{"formula": "SrRh₂GeAs", "sg": "No. 71", "xc": "ML-r2SCAN", "ω_p [eV]": 3.6}